Estimates for ideal, clean interfaces

orthorhombic TiGe$_2$ (111)/cubic Mg$_2$Sn (110) interface by ML-estimated r²SCAN+rVV10 (remark: this method failed a lab check: work of separation) -> work of separation per unit area 1.11 J m⁻²
I4/mmm MoSi2(110) on I4/mcm W2B(001) by ML-estimated r²SCAN+rVV10 -> work of separation per unit area 5.22 J m⁻²
cubic RbMnF$_3$ (100)/hexagonal MoTe$_2$ (0001) interface by ML-estimated r²SCAN+rVV10 -> work of separation per unit area 0.35 J m⁻²
P42/mnm MoO2(100) on Pbcn BiVO4(010) by ML-estimated r²SCAN+rVV10 (remark: this method failed a lab check: work of separation) -> work of separation per unit area 1.06 J m⁻²
tetragonal TaNi$_2$ (001)/hexagonal WN (10$\bar{1}$2) interface by ML-estimated r²SCAN+rVV10 -> work of separation per unit area 4.78 J m⁻²
C2/m NbTe2(20-1) on P-3m1 Ta2C(0001) by ML-estimated r²SCAN+rVV10 -> work of separation per unit area 1.97 J m⁻²
orthorhombic RuB$_2$ (001)/cubic Ge (100) interface by ML-estimated r²SCAN+rVV10 (remark: this method failed a lab check: work of separation) -> work of separation per unit area 2.76 J m⁻²
orthorhombic HfSi (001)/cubic InTe (111) interface by ML-estimated r²SCAN+rVV10 -> work of separation per unit area 1.35 J m⁻²
cubic Sc$_3$InN (110)/orthorhombic CaAg (111) interface by ML-estimated r²SCAN+rVV10 -> work of separation per unit area 1.43 J m⁻²
rhombohedral TlSbTe$_2$ (0001)/orthorhombic La$_3$TaO$_7$ (110) interface by ML-estimated r²SCAN+rVV10 -> work of separation per unit area 0.8 J m⁻²
cubic NbC (100)/orthorhombic AlGaN$_2$ (010) [wurtzite (10-10)] interface by ML-estimated r²SCAN+rVV10 (remark: this method failed a lab check: work of separation) -> work of separation per unit area 1.55 J m⁻²
SiO$_2$ (100) (rutile structure) with a La (111) overlayer by ML-estimated r²SCAN+rVV10 (remark: this method failed a lab check: a work of adhesion's change between two substrates) -> interface separation energy 0.91 J m⁻²
cubic AlSb (100)/tetragonal Ba$_2$PbO$_4$ (001) interface by ML-estimated r²SCAN+rVV10 -> work of separation per unit area 1.75 J m⁻²
hexagonal PtSn (10$\bar{1}$1)/cubic NiMnSb (100) interface by ML-estimated r²SCAN+rVV10 -> work of separation per unit area 2.95 J m⁻²
tetragonal W$_5$Si$_3$ (101)/cubic ScPt$_3$ (111) interface by ML-estimated r²SCAN+rVV10 -> work of separation per unit area 4.23 J m⁻²
tetragonal Pd$_4$Se (001)/tetragonal Cu$_2$WS$_4$ (001) interface by ML-estimated r²SCAN+rVV10 (remark: this method failed a lab check: work of separation) -> work of separation per unit area 1.41 J m⁻²
tetragonal ZrAl$_3$ (101)/tetragonal Tb$_2$O$_2$Te (103) interface by ML-estimated r²SCAN+rVV10 (remark: this method failed a lab check: work of separation) -> work of separation per unit area 1.78 J m⁻²
tetragonal BaO$_2$ (001)/orthorhombic MoO$_3$ (100) interface by ML-estimated r²SCAN+rVV10 -> work of separation per unit area 0.54 J m⁻²
hexagonal Tb (0001)/cubic ZrN (100) interface by ML-estimated r²SCAN+rVV10 -> work of separation per unit area 2.38 J m⁻²
cubic LaPt$_2$ (111)/trigonal Li$_2$CeP$_2$ (0001) interface by ML-estimated r²SCAN+rVV10 (remark: this method failed a lab check: work of separation) -> work of separation per unit area 1.83 J m⁻²
P63/mcm Zr5Al3C(0001) on P63/mmc Re(0001) by ML-estimated r²SCAN+rVV10 -> work of separation per unit area 4.41 J m⁻²
rhombohedral Ni$_3$S$_2$ (01$\bar{1}$2)/hexagonal Hf$_5$Si$_3$ (10$\bar{1}$0) interface by ML-estimated r²SCAN+rVV10 -> work of separation per unit area 4.13 J m⁻²
monoclinic CuAl (001)/cubic CdS (100) interface by ML-estimated r²SCAN+rVV10 (remark: this method failed a lab check: work of separation) -> work of separation per unit area 1.79 J m⁻²
Imm2 SrSi6N8(010) on I4/mmm Dy2O2Te(102) by ML-estimated r²SCAN+rVV10 -> work of separation per unit area 1.3 J m⁻²